Properties predicted by machine learning:

At the ML-r²SCAN level, Ag2AuTe3 [Immm] shows a λ at the reflectance dip of 483 nm.
According to ML-r²SCAN, BaAuGa3 [Cmcm] has a λ at the reflectance dip of 459 nm.
At the ML-r²SCAN level, RuNb2Ag [P4/mmm, tetragonal] shows a λ at the reflectance dip of 442 nm.
According to ML-r²SCAN, ordered Sr1.5Ca1.5In2Ga3Pd [P-62m, hexagonal] has a λ at the reflectance dip of 461 nm.
At the ML-r²SCAN level, Sc4PbPTe2 [P2/m] shows a λ at the reflectance dip of 500 nm.
According to ML-r²SCAN, CaIn3Sn8Ge3Bi [C2/m, monoclinic] has a λ at the reflectance dip of 539 nm.
According to ML-r²SCAN, Sc3Fe2Ag [P4/mmm, tetragonal] has a λ at the reflectance dip of 463 nm.
According to ML-r2SCAN+rVV10, BaMgAs2 [I4/mmm, tetragonal] has a λ at the reflectance dip of 583 nm.
According to ML-r2SCAN+rVV10, La5Ge2Sb2 [Cmce, orthorhombic] has a λ at the reflectance dip of 515 nm.
At the ML-r²SCAN level, Ag2Ge13 [P-1, triclinic] shows a λ at the reflectance dip of 552 nm.
According to ML-r²SCAN, Y8Ge3AsTe4 [R-3m] has a λ at the reflectance dip of 495 nm.
At the ML-r²SCAN level, Ca2RhGa3Ge4 [P-4m2, tetragonal] shows a λ at the reflectance dip of 508 nm.
According to ML-r²SCAN, Cu8SbSe3S12 [Cmc21, orthorhombic] has a λ at the reflectance dip of 550 nm.
At the ML-r²SCAN level, ordered Y2Al0.5Ga0.5Ni [Immm, orthorhombic] shows a λ at the reflectance dip of 590 nm.
At the ML-r²SCAN level, Sr6Zn3Ga3Sn16 [I4/mmm, tetragonal] shows a λ at the reflectance dip of 516 nm.
At the ML-r²SCAN level, Y2ZrSi2Ge4B2 [Pm] shows a λ at the reflectance dip of 463 nm.